Estimates from a network trained on simulations for materials that may not exist (not calculations).

Crystal, Symmetry, System, Functional, Energy of formation [eV]
Mg2SiSe4, I-42d, "neutral Mg vacancy, Mg-rich", ML-r2SCAN meta-GGA, 4.9
Ti2BeIn2Si4Os3Pd6, P-1, "neutral In vacancy defect, In-rich regime", ML-r2SCAN meta-GGA, 1.9
BaAs2P, C2/m, "neutral As vacancy defect, As-rich regime", ML-r2SCAN meta-GGA, 1.2
Zr3La, Pm-3n, "neutral Zr vacancy defect, Zr-rich regime", ML-r2SCAN meta-GGA, 1.8
Cr3Se3S, Cm, "neutral Se vacancy, Se-rich", ML-r2SCAN meta-GGA, 2.6
Ag2Ir2Te7, Fd-3m, "neutral Te vacancy defect, Te-rich regime", ML-r2SCAN meta-GGA, 1.4
Ga3YP4, I-42m, "neutral Y vacancy defect, Y-rich regime", ML-r2SCAN meta-GGA, 5.0
YSc2AlC, P4/mmm, "neutral C vacancy defect, C-rich regime", ML-r2SCAN meta-GGA, 1.8
Y18MnMo5O36, P1, "neutral Y vacancy defect, Y-rich regime", ML-r2SCAN meta-GGA, 6.2
V6Ni2GeB6, Imm2, "neutral Ni vacancy defect, Ni-rich regime", ML-r2SCAN meta-GGA, 1.5
Ba3SnPoS3, Cm, "neutral Po vacancy, Po-rich", ML-r2SCAN meta-GGA, 2.3
Sr2SiO4, Imma, "neutral Sr vacancy defect, Sr-rich regime", ML-r2SCAN meta-GGA, 8.7
Sb3Au6Se4S2, C2, "neutral S vacancy defect, S-rich regime", ML-r2SCAN meta-GGA, 1.3
FeTaO4, P2/c, "neutral Fe vacancy defect, Fe-rich regime", ML-r2SCAN meta-GGA, 7.9
MAX-phase Ti2AlN, -, "neutral Al vacancy defect, Al-rich regime", ML-r2SCAN meta-GGA, 3.3
Y4Tl2Zn3O12, I-4, "neutral O vacancy, O-rich", ML-r²SCAN+rVV10, 2.3
AgAuSiO4, P-4m2, "neutral O vacancy defect, O-rich regime", ML-r2SCAN meta-GGA, 2.3
Sr3ZnSb2O9, C2/c, "neutral Zn vacancy defect, Zn-rich regime", ML-r2SCAN meta-GGA, 6.7
Ta2AlN, P63/mmc, "neutral Ta vacancy defect, Ta-rich regime", ML-r2SCAN meta-GGA, 1.7
Mn7FeO10Cl3, Fm-3m, "neutral O vacancy defect, O-rich regime", ML-r²SCAN+U, 3.9
ZrV5P3, P21/m, "neutral Zr vacancy defect, Zr-rich regime", ML-r2SCAN meta-GGA, 3.5
NbMoAs2S4, P21/c, "neutral Mo vacancy, Mo-rich", ML-r²SCAN+rVV10, 4.8
ZrCoZn2, Fm-3m, "neutral Zn vacancy, Zn-rich", ML-r2SCAN meta-GGA, 1.0
CaY2Se4, Pnma, "neutral Se vacancy defect, Se-rich regime", ML-r2SCAN meta-GGA, 4.4